Estimates, from a fitted model

# ML-estimated bulk modulus K [GPa]; ML-estimated thermal conductivity [W/m·K]; ML-estimated formation enthalpy [eV per atom]; ML-estimated highest optical mode frequency [cm⁻¹]; ML-estimated characteristic Debye temperature [K]
TiB1.94Si0.06: 246 89 -1.1 880 1188
SrS4Pd3: 98 2.61 -0.9 360 281
In3GaS6: 46.2 1.39 -0.8 390 246
ErHfZrNb (Im-3m): 81 17.6 -0.05 190 193
DyVS4: 60 2.25 -1.4 470 268
FeAsO: 146 9.0 -1.0 560 564
SrFe0.75Cr0.25O2.979: 149 3.18 -2.5 720 463
Ca6Si5O16: 98 3.46 -3.4 1100 590
V8Ge41: 101 13.1 -0.05 300 389
Sr0.6Y0.4NiSn3: 70 14.5 -0.49 220 233
Fe12F (I4/mmm): 146 29.3 -0.16 370 423
CaSb6: 36.5 10.2 -0.29 170 182
Ag0.5BW0.5: 230 30.9 -0.13 740 416
SrCo9W9N5: 277 5.4 -0.20 580 369
Al2CuSe3.8S0.2 (Fd-3m): 64 1.67 -0.9 390 252
Zr5.95Cr0.85Te1.87Se0.33: 113 5.0 -0.66 250 291
RbEu(FeP)4 (P4/mmm): 61 3.76 -0.73 440 343
MnAl2F8: 90 3.36 -3.6 720 532
Ti0.95Pb0.05SO: 75 2.95 -2.3 640 384
Cr0.2Co0.8B2: 257 23.7 -0.26 890 832
Cr2.01GeO5.15Cl0.85H0.43: 86 3.76 -2.1 1400 455
B0.03Mn2.97PdN: 135 10.9 -0.43 590 373
FeSBr: 21.6 4.67 -0.63 430 208
KNdAl3Sb3O14: 133 2.69 -2.6 900 496